Calculated results with some random noise added

| formula | symmetry | system | theory | remark | result |
|---|---|---|---|---|---|
| HfZrO4 | Pc | Al on Hf's site next to Al on Zr's site, an ordered alloy | approximate HSE | the host may rearrange around Al_Hf–Al_Zr(0) | binding energy (positive if they attract) (Al_Hf(0) + Al_Zr(0) → Al_Hf–Al_Zr(0)) 1.41 eV |
| hafnium oxide | Pca21, orthorhombic | Vac(O)–Si(Hf) complex | approximate HSE | - | binding energy (positive if they attract) (Si_Hf(-1) + v_O(0) → Si_Hf–v_O(-1)) 1.24 eV |
| monoclinic zirconia | - | Sc(Zr)–La(Zr) complex | approximate HSE | - | binding energy (positive if they attract) (La_Zr(-1) + Sc_Zr(-1) → La_Zr–Sc_Zr(-2)) -0.13 eV |
| wurtzite AlN | P63mc | O on N's site next to interstitial H | approximate HSE | - | binding energy (positive if they attract) (between neutral defects) 3.71 eV |